Estimates for ideal, clean interfaces

| Crystal | Theory | Remark | Work of separation [J/m²] |
|---|---|---|---|
| germanium dioxide (100) (P42/mnm)/LaOS (201) (Cmce) interface | estimated r2SCAN+rVV10 | - | 0.94 |
| cobalt (110) (Fm-3m)/Cu6Sn5 (100) (C2/c) interface | estimated r2SCAN+rVV10 | - | 3.11 |
| ZrRu (100) (Pm-3m)/niobium diselenide (0001) (P63/mmc) interface | estimated r2SCAN+rVV10 | - | 3.08 |
| Pm-3m YPt3(110) on P63/mcm Zr5Ge3(10-10) | estimated r2SCAN+rVV10 | - | 4.88 |
| MgAg (111) (Pm-3m)/thorium (111) (Fm-3m) interface | estimated r2SCAN+rVV10 | - | 2.11 |
| SrN6 (001) (Fddd)/YCuO2 (11-22) (P63/mmc) interface | estimated r2SCAN+rVV10 | - | 0.92 |
| niobium diboride (0001) (P6/mmm)/holmium (10-11) (P63/mmc) interface | estimated r2SCAN+rVV10 | - | 4.22 |
| niobium digermanide (0001) (P6222)/magnesium (0001) (P63/mmc) interface | estimated r2SCAN+rVV10 | - | 1.92 |
| titanium aluminide (001) (P4/mmm)/copper tantalum sulfide (100) (P-43m) interface | estimated r2SCAN+rVV10 | this method failed a lab check: work of separation | 2.94 |
| Fm-3m Al(100) on Pnma Ru2Si(001) | estimated r2SCAN+rVV10 | - | 3.59 |
| YbIn (110) (Pm-3m)/PdHg (110) (P4/mmm) interface | estimated r2SCAN+rVV10 | - | 2.15 |
| La(001) on SnO(001) (litharge structure) | estimated r2SCAN+rVV10 | this method failed a lab check: a work of adhesion's change between two substrates | 0.93 |
| P4/mmm NbRu(110) on I4/mmm Rb2CaH4(001) | estimated r2SCAN+rVV10 | this method failed a lab check: work of separation | 1.01 |
| R-3 SbI3(0001) on F-43m BeSe(111)A | estimated r2SCAN+rVV10 | - | 0.4 |
| chromium (110) (Im-3m)/SrMg (110) (Pm-3m) interface | estimated r2SCAN+rVV10 | - | 2.15 |
| Fm-3m Al(111) on Fm-3m VN(100) | estimated r2SCAN+rVV10 | - | 1.32 |
| tetrapalladium sulfide (001) (P-421c)/lead (100) (Fm-3m) interface | estimated r2SCAN+rVV10 | - | 2.76 |
| hafnium ditelluride (0001) (P-3m1)/LaZn5 (10-10) (P6/mmm) interface | estimated r2SCAN+rVV10 | - | 1.14 |
| titanium diboride (10-11) (P6/mmm)/Mo2GaC (0001) (P63/mmc) interface | estimated r2SCAN+rVV10 | - | 4.95 |
| niobium monoboride (010) (Cmcm)/NiMnSb (100) (F-43m) interface | estimated r2SCAN+rVV10 | - | 4.08 |
| strontium metatantalate (001) (Pnma)/rubidium iodate (11-20) (R3m) interface | estimated r2SCAN+rVV10 | - | 0.93 |
| Fd-3m ScNi2(111) on F-43m GaAs(111)A | estimated r2SCAN+rVV10 | this method failed a lab check: work of separation | 2.69 |
| molybdenum diselenide (0001) (P63/mmc)/SrGd2O4 (100) (Pnma) interface | estimated r2SCAN+rVV10 | - | 0.44 |
| silica (110) (I-42d)/zinc metatitanate (10-14) (R-3) interface | estimated r2SCAN+rVV10 | - | 2.01 |
| copper(II) sulfide (0001) (P63/mmc)/niobium-germanium (111) (Pm-3n) interface | estimated r2SCAN+rVV10 | - | 4.1 |
| R-3m Ca2PI(10-14) on P-3m1 PtS2(0001) | estimated r2SCAN+rVV10 | - | 0.5 |
| Cu(001) on LaInO3(100) (orthorhombic perovskite structure) | estimated r2SCAN+rVV10 | this method failed a lab check: a work of adhesion's change between two substrates | 1.44 |
| P6/mmm CoSn(20-21) on Fm-3m NiSi2(110) | estimated r2SCAN+rVV10 | - | 2.31 |
| Pm-3m KTaO3(110) on R-3m NaLuS2(10-14) | estimated r2SCAN+rVV10 | - | 0.82 |
| iron palladium (101) (P4/mmm)/MgPd (111) (Pm-3m) interface | estimated r2SCAN+rVV10 | - | 2.87 |
| Pnma TiSi(001) on P6/mmm SrAg5(11-21) | estimated r2SCAN+rVV10 | - | 1.94 |
| LaNi2 (111) (Fd-3m)/LaPd3 (111) (Pm-3m) interface | estimated r2SCAN+rVV10 | - | 2.27 |